Values estimated by a neural network for possibly hypothetical materials

| Crystal | Space group | Method | D(E_F) [per eV per atom] |
|---|---|---|---|
| Ni₁₅Cu₄B₆ | #147 | ML-DFT-r2SCAN | 0.492 |
| Mn₅Au₇ | #2 | ML-DFT-r2SCAN | 0.334 |
| Ta₈SbSe | #75 | ML-DFT-r2SCAN | 0.67 |
| La16MgFe2Sn5Ru2 | C2/m | ML-DFT-r2SCAN | 0.66 |
| CuNiSi₂ | #11 | ML-DFT-r2SCAN | 0.266 |
| Zn₄GaNi | #12 | ML-DFT-r2SCAN | 0.244 |
| Lu5Ca3Ge | P63/mcm | ML-DFT-r2SCAN | 0.71 |
| Zn₄Au₂Mn | #136 | ML-DFT-r2SCAN | 0.282 |
| Mn₃SbN | #115 | ML-DFT-r2SCAN | 0.334 |
| ordered Mg₀.₅Zn₀.₅Si₂Sn₄.₅Ge₄.₅ | #164 | ML-DFT-r2SCAN | 0.083 |
| InCuPdGd | #216 | ML-DFT-r2SCAN | 0.533 |
| NaGa₂Fe₂SbIr₂ | #28 | ML-DFT-r2SCAN | 0.352 |
| Zn₅Sc₂Ge₃ | #99 | ML-DFT-r2SCAN | 0.251 |
| Rh₅PdAg₇Sr₅ | #123 | ML-DFT-r2SCAN | 0.519 |
| Cu₂RhLa | #166 | ML-DFT-r2SCAN | 0.460 |
| LiHfS2 | R3m | ML-DFT-r2SCAN | 0.387 |